1. monoclinic TiS3(001) contacted by tetragonal V3B2(100): ML-r2SCAN+rVV10 with HSE06 band edges (remark: this method failed a lab check) Ec − EF at the interface 0.02 eV
2. BaSr2Al2 (space group Cmc21), Sr migration by the interstitial mechanism, path: the easiest: ML-r2SCAN on a learned potential's paths migration energy 0.30 eV
3. a-La-Hf-Ti-Zr-O (cation ratio La:Hf:Ti:Zr = 39:27:19:15): ML-r2SCAN+rVV10 (remark: a learned potential made the glass) dens. 6.57 g/cc
4. Al(Hf) alloy at 400 K: ML-r2SCAN free energy of grain boundary segregation -0.35 eV
5. Am2Sc3S6 (space group C2/m): ML-r2SCAN K0 67 GPa
6. rhombohedral Ga3PO7(11-20)/orthorhombic LaAsTe(101) interface: ML-r2SCAN+rVV10 with HSE06 band edges valence band offset ΔEv (positive if lower in LaAsTe) -3.81 eV
7. rhombohedral TlSbTe2(0001) contacted by orthorhombic Ag3Sn(100): ML-r2SCAN+rVV10 with HSE06 band edges (remark: this method failed a lab check) Ec − EF at the interface 0.01 eV
8. Cu(111) deposited on MoSi2(001): ML-r2SCAN+rVV10 (remark: this method failed a lab check) interface separation energy 3.31 J/m2
9. MgMnSn2O6 (space group R3): ML-r2SCAN+U, with HSE06's ε∞ low-frequency dielectric constant 10.9
10. LaGa4Al2 (space group Immm): ML-r2SCAN Drude plasma energy ħΩ_p 4.96 eV
11. a-La-Al-Si-O (cation ratio La:Al:Si = 61:28:11): ML-r2SCAN (remark: a learned potential made the glass) E_form -3.45 eV per atom
12. Nb2TlTe6I3 (space group P-4n2): ML-r2SCAN+rVV10 K0 21.0 GPa
13. NaCo5Ni2Se8O3 (space group P-1): ML-r2SCAN+U K0 66 GPa
14. Y3MgRu2 (space group P4/mmm), (001) face: ML-r2SCAN vacuum work function 3.28 eV
15. Rb3Tl2PuO6 (space group C2/m): ML-HSE06 ε_inf 4.24
16. Ba3Lu2TcO9 (space group P-3m1): ML-r2SCAN formation energy -3.04 eV per atom
17. Ra2ScGa2SiO3F7 (space group I4mm), V_F: ML-HSE06 (remark: further charges may be stable) acceptor ionization energy (0/-1) 3.06 eV
18. Cs2As2OF10 (space group P21/m): ML-HSE06 ε_inf 1.97
19. Ga2SiTe2 (space group P3m1): ML-r2SCAN+D4 G-modulus 18.5 GPa
20. P42/nmc Zn3P2(001) on I-4 Cu2ZnSnS4(100): ML-r2SCAN+rVV10 with HSE06 band edges valence band offset ΔEv (positive if lower in Cu2ZnSnS4) 0.56 eV
21. Sc2V2Rh3 (space group R-3m): ML-r2SCAN Drude plasma energy ħΩ_p 2.62 eV
22. BaSiN2 (space group Cmce), K_Ba: ML-HSE06 (remark: further charges may be stable) acceptor ionization energy (0/-1) 0.19 eV
23. Mo3La/a-SiO2 interface: ML-r2SCAN (remark: a learned potential made the glass; this method failed a lab check) Φm,eff 3.24 eV
24. Co(0001) deposited on MoN(10−10): ML-r2SCAN+rVV10 (remark: this method failed a lab check) interface separation energy 3.02 J/m2